Surrogate-model predictions

- monoclinic ZrO2, substitutional Be on the Zr site and W substituting for Zr on neighbouring sites: ML-HSE06 (remark: shallow levels aren't counted) ε(-2/-3) above the valence band maximum 5.13 eV
- 4H-SiC, K_Si-C_i pair: estimated HSE06 stabilization energy of the pair in K_Si(-2) + C_i(0) → K_Si–C_i(-2) 2.29 eV
- crystalline InGaZnO4, with Ga and Zn ordered in rows, nearest-neighbor pair of an O_i interstitial and an antimony atom occupying a zinc site: ML-estimated HSE06 binding energy (positive if they attract) (Fermi level at the valence band's top) -0.79 eV
- alpha-Al2O3 [R-3c], complex of Li on the Al site and Zr substituting for Al: ML-estimated HSE06 equilibrium binding energy at the valence band's top -0.17 eV
- monoclinic HfO2 [P21/c], N interstitial and a single Ni interstitial side by side: ML-estimated HSE06 binding energy associated with N_i(0) + Ni_i(+1) → N_i–Ni_i(+1) 0.96 eV
- w-AlN, nearest-neighbor pair of lanthanum in place of one aluminum atom and calcium in place of one aluminum atom: ML-predicted HSE06 (remark: shallow levels aren't counted) transition level below conduction band (0/-1) 4.34 eV
- α-quartz SiO2, interstitial H next to an extra, interstitial Li atom: ML-predicted HSE06 binding energy (positive if they attract) (between neutral defects) 4.66 eV
- zinc-blende GaAs, one Cr atom in an interstitial position adjacent to the Cu interstitial: ML-estimated HSE06 (remark: shallow levels aren't counted) 0/-1 charge-state transition energy above the VBM 1.28 eV
- zincite (ZnO), B on Zn's site next to interstitial Mn: estimated HSE06 complex binding energy, B_Zn(+1) + Mn_i(+1) → B_Zn–Mn_i(+2) 0.52 eV
- β-Si3N4, substitutional yttrium on the silicon sublattice paired with a vacancy on the silicon site: ML-estimated HSE06 (remark: shallow levels aren't counted) -4/-5 thermodynamic level (from VBM) 3.95 eV
- wurtzite GaN, V_N-Li_i complex: estimated HSE06 binding energy with pair and constituents neutral 1.3 eV
- HfSiO4, Ta atom at an interstitial site, q = +1, zircon-type: estimated r2SCAN migration energy 0.7 eV
- cubic BAs, carbon at an arsenic site paired with substitutional sodium on the boron sublattice: ML-estimated HSE06 (remark: shallow levels aren't counted) ε(0/-1) above the valence band maximum 0.3 eV
- zinc-blende GaP, F_i defect with Mo at a site normally held by Ga as its nearest neighbour: ML-estimated HSE06 complex binding energy, Mo_Ga(0) + F_i(-1) → Mo_Ga–F_i(-1) 0.36 eV
- bixbyite In2O3, 1NN complex of Fe substituting for In with Al on the In sublattice: estimated HSE06 (remark: shallow levels aren't counted) ε(+2/+1) measured down from the conduction band edge 2.33 eV
- MgO, Ba_Mg-V_Mg pair [-2], rock-salt: ML-estimated r2SCAN long-range migration barrier 2.78 eV
- bixbyite Sc2O3, mobile interstitial Mn in charge state 0: surrogate r2SCAN rate-limiting migration barrier 0.83 eV
- hexagonal La2O3 [P-3m1], Ge substituting for La next to Nb substituting for La: ML-HSE06 energy gain upon Ge_La(-1) + Nb_La(0) → Ge_La–Nb_La(-1) 0.45 eV
- diamond cubic Si [Fd-3m], nearest-neighbour configuration of an extra Co atom between lattice sites and a single H interstitial: surrogate HSE06 (remark: shallow levels aren't counted) transition level below conduction band (+2/0) 1.08 eV
- α-quartz GeO2, F on O's site next to Na on Ge's site: ML-estimated HSE06 neutral-state association energy 5.66 eV
- anatase TiO2, mobile interstitial Fe in charge state 0: ML-predicted r2SCAN long-range migration barrier 0.73 eV
- In0.5Ga0.5As, with In and Ga in alternate (001) planes (the real alloy is mostly random), Si at a site normally held by Ga next to Br on the As sublattice: estimated HSE06 (remark: shallow levels aren't counted) thermodynamic charge transition level (+3/+1) from the valence band 0.32 eV
- Y2O3, Cl in interstitial configuration with charge -1, bixbyite: estimated r2SCAN long-range migration barrier 1.69 eV
- cubic ZnTe, nearest-neighbour pair of substitutional Ge on the Zn site and substitutional C on the Zn site: ML-HSE06 (remark: shallow levels aren't counted) transition level above valence band (+4/+2) 0.19 eV